Output of a DFT surrogate for known or invented materials

When trigonal NaFe2P6O18 (P3m1, #156) is calculated with ML-HSE06, the estimated band gap is 0.42 eV.
We ran ML-r2SCAN on tetragonal Rh2VTe (P4/mmm, #123) and found that its estimated band gap is 0.00 eV.
When Pt(001) on WSi2(101) (molybdenum disilicide structure) is calculated with ML-r2SCAN+rVV10 (remark: this method failed a lab check), the work of separation is 4.80 J/m².
We ran ML-r2SCAN on monoclinic ordered K1.5Na1.5CrIn2O6 (Pc, #7) and found that its shear modulus is 47.5 GPa.
We ran ML-r2SCAN+rVV10 on two-layer Nb2PdSe6 (remark: this method failed a lab check) and found that its work of separation is 0.355 J/m².
When WO3(010) with a La(001) overlayer is calculated with ML-r2SCAN+rVV10 with HSE06 band edges, the electron barrier is -0.03 eV.
We ran ML-r2SCAN on tetragonal La7Y6Al4In3Ge12 (I4mm, #107) and found that its estimated band gap is 0.00 eV.
When a VPt contact on Si(110), with segregated Mo is calculated with ML-r2SCAN, the interface energy is 0.25 J/m².
When hexagonal ZnSc3N2 (P63/mmc, #194) is calculated with ML-r2SCAN, the formation energy is -1.48 eV/atom.
When the In0.0625Ga0.9375As0.75Sb0.25/InAs interface grown on InAs(001) is calculated with ML-HSE06 + spin-orbit coupling (remark: this method failed a lab check), the electron barrier from the first layer into the second is -0.25 eV.
We ran ML-r2SCAN+rVV10 with HSE06 band edges on monolayer WS2 contacted by Cu3Au(111) (remark: this method failed a lab check) and found that its electron barrier is 0.60 eV.
When a-Al2O3 with a BeLu overlayer, with 7 interfacial O atoms per nm² is calculated with ML-r2SCAN (remark: a learned potential made the glass), the unrelaxed work of separation is 2.92 J/m².
When CaSrO2 (R-3m) is calculated with ML-HSEsol, the static dielectric constant is 16.3.
When a-Al2O3 with a crystalline Nb3Au overlayer is calculated with ML-r2SCAN (remark: a learned potential made the glass), the unrelaxed work of separation is 2.66 J/m².
When triclinic PbMg7Hg8Te8Se8 (P1, #1) is calculated with ML-HSEsol, the formation energy is -0.66 eV/atom.
We ran ML-r2SCAN+rVV10 on monoclinic Na2HgSSe (P21/m, #11) and found that its mean electron effective mass is 0.259 m_e.